# Surrogate-model predictions

P63/mmc InGaO3(0001) on P-6m2 InSe(0001) by ML-r2SCAN+rVV10 (remark: this method failed a lab check) => work of separation 0.26 J/m²
Fm-3m BaS(100) on Fm-3m NaBr(100) by ML-r2SCAN+rVV10 (remark: this method failed a lab check) => work of separation 0.44 J/m²
tetragonal Cu2HgGeS4(110) covered by cubic ZnGa2O4(100) by ML-r2SCAN+rVV10 (remark: this method failed a lab check) => work of separation 1.23 J/m²
orthorhombic Zr3AlN(001) covered by hexagonal La10Si8O3(10-10) by ML-r2SCAN+rVV10 (remark: this method failed a lab check) => work of separation 2.35 J/m²
hexagonal Ru(0001) covered by CsCl-type HoMg(100) by ML-r2SCAN+rVV10 (remark: this method failed a lab check) => work of separation 3.64 J/m²
orthorhombic Bi2O2S(110) covered by trigonal Te(10-10) by ML-r2SCAN+rVV10 (remark: this method failed a lab check) => work of separation 0.33 J/m²
P63/mmc Mg(10-10) on C2/c YNbO4(22-1) by ML-r2SCAN+rVV10 (remark: this method failed a lab check) => work of separation 1.03 J/m²
cubic Sc4C3(110) covered by tetragonal MoSi2(110) by ML-r2SCAN+rVV10 (remark: this method failed a lab check) => work of separation 2.80 J/m²
cubic SrZrO3(110) covered by hexagonal Co(10-11) by ML-r2SCAN+rVV10 (remark: this method failed a lab check) => work of separation 1.65 J/m²
Fm-3m NaCl(100) on C2/c Ta2O5(100) by ML-r2SCAN+rVV10 (remark: this method failed a lab check) => work of separation 0.49 J/m²
Fm-3m PbS(100) on Pm-3m SrTl(100) by ML-r2SCAN+rVV10 (remark: this method failed a lab check) => work of separation 1.07 J/m²
orthorhombic Cs2P3(001) covered by orthorhombic Zr3AlN(010) by ML-r2SCAN+rVV10 (remark: this method failed a lab check) => work of separation 0.53 J/m²